Surrogate-model predictions

bixbyite Y2O3, Al_Y-Cl_O pair | ML-estimated HSE06 (remark: shallow levels aren't counted) | thermodynamic charge transition level (0/-1) from the valence band 5.33 eV
monoclinic HfO2 in P21/c, 1NN complex of substitutional Se on the O site with the Sc_Hf substitutional defect | ML-predicted HSE06 | association energy for Sc_Hf(+1) + Se_O(+6) → Sc_Hf–Se_O(+7) 2.15 eV
β-Ga2O3, complex of substitutional C on the O sublattice and a Mn atom at an interstitial site | ML-predicted HSE06 | equilibrium binding energy at the host's own trapped hole's level -2.81 eV
monoclinic ZrO2, interstitial Co next to interstitial F | ML-HSE06 | binding energy of the neutral pair 3.17 eV
alpha-Al2O3, first-neighbour pair formed by an extra F atom between lattice sites and a single Cl interstitial | ML-predicted HSE06 (remark: shallow levels aren't counted) | energy of the 0/-1 transition above the valence band top 3.92 eV
Si in Fd-3m, vanadium migration by the vacancy mechanism, diamond-cubic, on Si's site, paired with a vacancy of Si, charge +2 | surrogate DFT (r2SCAN) | migration barrier 1.82 eV
wurtzite GaN, interstitial N next to a single Mo atom replacing Ga | ML-HSE06 (remark: shallow levels aren't counted) | E(+2/+1) − E_VBM 1.22 eV
α-quartz SiO2, complex of a C atom occupying a Si site and interstitial Si | surrogate HSE06 (remark: shallow levels aren't counted) | 0/-1 level, VBM-referenced 6.62 eV
ZrN in Fm-3m, Ca(Zr) diffusing via V(Zr), rock-salt | ML-predicted r2SCAN | migration enthalpy 3.45 eV
rhombohedral LaAlO3, Ca in place of one Al atom next to Cl substituting for O | ML-estimated HSE06 (remark: shallow levels aren't counted) | E(+1/0) − E_VBM 0.51 eV
molybdenite (MoS2) in P63/mmc, first-neighbour pair formed by Ta occupying one Mo site and the Na-on-Mo substitution | ML-predicted HSE06 | binding energy (positive if they attract) (between neutral defects) 0.36 eV
ZrSiO4 in I41/amd, Ge in interstitial configuration, q = 0, zircon-type | ML-r2SCAN | diffusion barrier 0.38 eV
4H-SiC in P63mc, one Ti atom in place of a host Si atom with Ba occupying one C site as its nearest neighbour | estimated HSE06 (remark: shallow levels aren't counted) | 0/-1 level relative to the VBM 2.07 eV
zinc-blende ZnS, nearest-neighbor pair of an extra, interstitial O atom and P at a S site | surrogate HSE06 (remark: shallow levels aren't counted) | transition level above valence band (-1/-3) 2.59 eV
rutile TiO2, Ta atom at an interstitial site with charge +3 | ML-predicted r2SCAN | long-range migration barrier 1.74 eV
wurtzite AlN, Cl_N–V_N pair [+3] | ML-predicted r2SCAN | hopping barrier for long-range diffusion 4.44 eV
antiferrodistortive SrTiO3, Fe-on-Sr substitution immediately neighbouring a single Mg atom replacing Ti | ML-estimated HSE06 (remark: shallow levels aren't counted) | ε(+2/+1) referenced to the valence band edge 0.38 eV
β-Si3N4, B_Si-Li_Si pair | estimated HSE06 | binding energy for all-neutral constituents 1.09 eV
cubic Sc2O3 in Ia-3, C on Sc's site next to I on O's site | ML-estimated HSE06 (remark: shallow levels aren't counted) | energy of the +2/0 transition above the valence band top 3.87 eV
crystalline InGaZnO4, with Ga and Zn ordered in rows, complex of tin on the gallium site and yttrium at a gallium site | surrogate HSE06 | binding energy (positive if they attract) (between neutral defects) 0.03 eV
CuAu-I ordered InGaAs2 in P-4m2, nearest-neighbour configuration of substitutional Na on the Ga site and one P atom in place of a host As atom, an ordered alloy | ML-HSE06 (remark: shallow levels aren't counted) | -1/-2 thermodynamic level (from VBM) 0.33 eV